Estimates, from a fitted model

# ML-estimated volume per atom [Å³]; ML-estimated formation enthalpy per atom [eV/atom]; ML-estimated Vickers hardness H_V [HV]; ML-estimated thermal conductivity k [W/(m K)]; ML-estimated highest Raman-active frequency [cm-1]
CaSmCuSe3I | 27 -1.5 197 0.86 230
RbHo3GeO7 | 14.3 -3.3 831 1.76 802
ZrH12PtN5OF7 [Pc] | 9.5 -1.2 144 1.27 2812
Rb2H2C4SN2O2 | 15.8 -0.59 156 1.33 2756
Rb2CuH14C4O8F6 | 10.9 -1.3 194 1.51 3025
NaTe3 | 33 -0.39 69 1.01 168
Nb2FeH11Br2O11 | 11.4 -1.5 173 1.67 3133
cubic Ti7ScN8 [#225] | 9.8 -1.8 2373 37.9 635
Li2Ca14Sn2S3O28 | 13.2 -2.8 472 1.88 963
V3Ag2TeSe6 | 20 -0.60 256 0.64 296
Ho2SN2 | 16.1 -1.9 930 5.2 688
rhombohedral Mn3ZnH6Cl2O6 [#166] | 11.3 -1.5 209 1.87 2782
NaLiO | 11.0 -1.7 263 6.3 465
H4CSe2N2Cl2O4 | 13.8 -0.43 81 1.28 2980
Hf3SiO8 | 10.7 -3.7 1433 4.59 896
DyCo4Hg | 14.9 -0.17 397 14.5 269
Cs0.02Rb0.98Au | 35 -0.27 51 1.60 84.5
Ir3W0.96Mo0.04 | 14.4 -0.33 979 33.4 212
Co2Cr3O12 | 13.1 -1.5 580 3.81 960
SO10F7 | 13.8 -0.66 104 1.17 1427
KTiNO5 | 13.5 -1.8 220 1.78 1405
Na4Fe3P4H18O24 | 9.4 -1.7 232 1.48 2963
Ag2SnH2Cl4O | 19.7 -0.8 86 0.357 1545
K8ZnSi2I2N4O2 | 22 -1.3 225 0.93 1112
Rb2SiW2P2O14 | 14.6 -2.5 579 1.91 1321
LuH2SClO7 | 12.6 -1.5 213 1.42 2530
RbGeAuS3 | 27 -0.67 121 0.76 433
LuTeVS6 | 23 -1.0 231 1.38 470
Mn2Si [Pnma] | 12.0 -0.33 1118 8.1 425
triclinic Pt2C2O7Cs9H15 [#2] | 18.1 -1.0 147 0.69 2773
NbOF4 | 14.8 -2.9 258 1.55 982
Sr2Zn0.7Ba0.3ReO6 | 13.1 -2.5 855 1.70 772